Surrogate-model predictions

surrogate HSE06 predicts that an extra O atom between lattice sites directly beside one Fe atom in place of a host Zr atom in monoclinic ZrO2 has a fixed-charge binding energy (q = 0) of 0.56 eV.
surrogate HSE06 gives the Cr_i-O_i complex in monoclinic HfO2 [P21/c] a pair binding energy for a Fermi level at mid-gap of 1.57 eV.
ML-HSE06 gives the Cd_In-Ti_In complex in zinc-blende InP a charge-neutral pair binding energy of 1.37 eV.
estimated HSE06 predicts that Ga occupying one Sn site with C occupying one O site as its nearest neighbour in litharge-type SnO has a binding energy associated with C_O(0) + Ga_Sn(-1) → C_O–Ga_Sn(-1) of 0.26 eV.
ML-estimated HSE06 predicts that a complex of arsenic replacing a tin atom and a vacancy on the tin site in rutile SnO2 has a binding energy (positive if they attract) (As_Sn(+1) + v_Sn(-1) → As_Sn–v_Sn(0)) of 1.42 eV.
ML-predicted HSE06 gives a complex of oxygen on the fluorine site and an extra, interstitial carbon atom in fluorite CaF2 an association energy for O_F(-1) + C_i(+1) → O_F–C_i(0) of 1.59 eV.
surrogate HSE06 predicts that a complex of a Cl atom at an interstitial site and interstitial Cu in Si-I has an energy released by the reaction Cl_i(+1) + Cu_i(0) → Cl_i–Cu_i(+1) of 0.51 eV.
estimated HSE06 predicts that a nearest-neighbor pair of Mg in place of one Zn atom and Ga at a Zn site in wurtzite ZnO has a binding energy with the Fermi level at the conduction band's bottom of -0.02 eV.
ML-HSE06 predicts that substitutional Mo on the In sublattice next to an extra, interstitial Li atom in bixbyite In2O3 has a binding energy of the complex formed via Mo_In(+2) + Li_i(+1) → Mo_In–Li_i(+3) of -0.65 eV.
ML-predicted HSE06 gives the first-neighbour pair formed by K substituting for Y and a vacant Y site in C-type Y2O3 a binding energy (positive if they attract) (K_Y(-2) + v_Y(-1) → K_Y–v_Y(-3)) of 0.58 eV.
surrogate HSE06 predicts that a single Mg atom replacing Al in the first coordination shell of an interstitial N atom in wurtzite AlN has a E_B (neutral) of 2.57 eV.
ML-estimated HSE06 gives the O_As-Se_As pair in zinc-blende GaAs a charge-conserving binding energy for O_As(+1) + Se_As(+1) → O_As–Se_As(+2) of -0.15 eV.
surrogate HSE06 predicts that a complex of one Cl atom in place of a host C atom and a vacant Si site at nearest-neighbour separation in 3C-SiC has a binding energy evaluated at mid-gap of 4.34 eV.
ML-predicted HSE06 gives a complex of the Re_Zr substitutional defect and one N atom in an interstitial position at nearest-neighbour separation in HfZrO4 [Pc] (an ordered alloy) a pair binding energy at total charge -2 of 0.32 eV.
surrogate HSE06 predicts that the C_Si-Mg_Si pair in sinoite (Si2N2O) has a binding energy for C_Si(-2) + Mg_Si(-2) → C_Si–Mg_Si(-4) of -1.32 eV.
surrogate HSE06 gives a complex of a Cu atom occupying a Mo site and substitutional Ta on the Mo sublattice in 2H-MoS2 [P63/mmc] a binding energy for Cu_Mo(-2) + Ta_Mo(-1) → Cu_Mo–Ta_Mo(-3) of -0.7 eV.
ML-predicted HSE06 predicts that the Hf_W-Li_W pair in tungstenite (WS2) [P63/mmc] has a binding energy for all-neutral constituents of 0.94 eV.
ML-HSE06 predicts that a complex of a vacancy on the Ga sublattice and the Hf_Ga substitutional defect at nearest-neighbour separation in wurtzite GaN has a binding energy of the complex formed via Hf_Ga(+1) + v_Ga(-2) → Hf_Ga–v_Ga(-1) of 1.49 eV.
ML-estimated HSE06 gives a complex of the Zr-on-Si substitution and Sn occupying one Si site at nearest-neighbour separation in hafnon (HfSiO4) a complex binding energy, Sn_Si(-2) + Zr_Si(0) → Sn_Si–Zr_Si(-2) of 0.32 eV.
ML-predicted HSE06 gives an extra Cu atom between lattice sites next to a vacant Ge site in diamond-cubic Ge a binding energy in the neutral charge state of 1.75 eV.
ML-predicted HSE06 predicts that an extra O atom between lattice sites directly beside Ca substituting for B in zinc-blende BAs has a binding energy (positive if they attract) (Ca_B(-1) + O_i(0) → Ca_B–O_i(-1)) of 0.45 eV.
ML-predicted HSE06 predicts that a single O vacancy and the Cu interstitial side by side in alpha-quartz SiO2 [P3221] has an energy released by the reaction v_O(+2) + Cu_i(+2) → v_O–Cu_i(+4) of -2.41 eV.
ML-HSE06 predicts that Se substituting for O beside a Be atom occupying an Al site in alpha-Al2O3 [R-3c] has a complex binding energy for total charge +1 of 2.2 eV.
surrogate HSE06 predicts that Zn on the Mg sublattice immediately neighbouring Li at a site normally held by Mg in MgO [Fm-3m] has an energy released by the reaction Li_Mg(-1) + Zn_Mg(0) → Li_Mg–Zn_Mg(-1) of 0.07 eV.
surrogate HSE06 predicts that an empty Si lattice site and O on the Ge sublattice on neighbouring sites in SiGe, ordered as zinc blende (the real alloy is random) has a binding energy (positive if they attract) (O_Ge(+1) + v_Si(0) → O_Ge–v_Si(+1)) of 2.46 eV.
ML-predicted HSE06 predicts that interstitial Ga next to interstitial Li in beta-Ga2O3 has a complex binding energy, Ga_i(+1) + Li_i(+1) → Ga_i–Li_i(+2) of -0.13 eV.
surrogate HSE06 gives B on La's site next to Zr on La's site in hexagonal La2O3 a complex binding energy for total charge -1 of 0.68 eV.
ML-estimated HSE06 predicts that Al occupying one C site directly beside In occupying one C site in diamond has an equilibrium binding energy at the conduction band's bottom of -2.47 eV.
ML-HSE06 predicts that Re on Ga's site next to Sb on Zn's site in crystalline InGaZnO4, with Ga and Zn ordered in rows has a binding energy (positive if they attract) (Re_Ga(+2) + Sb_Zn(+2) → Re_Ga–Sb_Zn(+4)) of -1.07 eV.
surrogate HSE06 gives the nearest-neighbour configuration of Zr occupying one Si site and As at a site normally held by N in β-Si3N4 a pair binding energy for a Fermi level at mid-gap of -0.04 eV.